# Properties predicted by machine learning for materials that may not exist (not first-principles results)

| compound | space group | system | method | remark | result |
|---|---|---|---|---|---|
| orthorhombic Ti₃Bi | Pmm2 | - | ML-DFT (PBEsol) | - | electron-phonon resistivity at 300 K 121 micro-ohm cm |
| monoclinic In₂Ni₂BiAs₁₂ | C2 | - | ML-DFT (r2SCAN) | - | plasma energy 1.93 eV |
| CdIBr | Pmmn | (101) surface | ML-DFT (r2SCAN) | - | γ_surf 0.10 J/m^2 |
| Pnnm RuP2(001) on Pbam PbZrO3(100), fit 2 | - | - | ML-r²SCAN+rVV10 | this method failed a lab check | work of interfacial separation 1.03 J/m^2 |
| Mg4Si13Ge2As12 | P21/c | - | ML-r²SCAN+rVV10 | without LO-TO splitting | maximum zone-center phonon frequency (no LO-TO splitting) 462 cm⁻¹ |
| monoclinic Na₃Ni₇O₁₄(17-2) | Cm | - | ML-r²SCAN+U+rVV10 | - | γ_surf 1.09 J/m^2 |
| junction between Ba₀.₅Sr₀.₅Zr₀.₅Ti₀.₅O₃ and LaScO₃, coherently strained to (001)-oriented CaTiO₃ | - | - | an ML model of a dielectric-dependent hybrid+SOC | this method failed a lab check | Ec(LaScO₃) - Ec(Ba₀.₅Sr₀.₅Zr₀.₅Ti₀.₅O₃) 2.08 eV |
| amorphous Se₀.₆₃Ge₀.₂₁In₀.₁₆ | - | - | ML-r²SCAN with HSE06's shift | a learned potential made the glass; this method failed a lab check | predicted Tauc bandgap Eg 1.49 eV |
| triclinic K₃Rb₆Sr₂CaNp₆O₂₇ | P1 | - | ML-DFT (r2SCAN) | - | me* 17.6 m_e |
| amorphous Si₀.₅₁B₀.₃₁Co₀.₁₈ | - | - | ML-DFT (r2SCAN) | a learned potential made the glass | mass per unit volume 4.61 g/cm³ |
| AlPd3 | Pm-3m | (111) surface | ML-DFT (r2SCAN) | - | vacuum work function 4.80 eV |
| junction between GaSb₀.₅₆₂₅As₀.₄₃₇₅ and GaSb₀.₅As₀.₅, coherently strained to (001)-oriented InP | - | - | ML-HSE06+SOC | this method failed a lab check | Ev(GaAs₀.₄₃₇₅Sb₀.₅₆₂₅) - Ev(GaAs₀.₅Sb₀.₅) 0.06 eV |
| tetragonal Y₂SiWO₈ | I-4 | - | ML-DFT (r2SCAN) | without LO-TO splitting | maximum zone-center phonon frequency (no LO-TO splitting) 943 cm⁻¹ |
| GdSc3GaHO7 | R-3 | (21-31) surface, from the bulk band edges | ML-hybrid DFT (HSE06) | - | VBM depth below vacuum 6.85 eV |
| Cu host with Ge solute at T = 550 K | - | - | ML-DFT (r2SCAN) | - | free energy of solute segregation to grain boundaries -0.39 eV |
| RuO₂(100) [P4₂/mnm]/CdSe(0001)B [P6₃mc] interface, fit 3 | - | - | ML-r²SCAN+rVV10 with HSE06 band edges | this method failed a lab check | electron Schottky barrier 0.54 eV |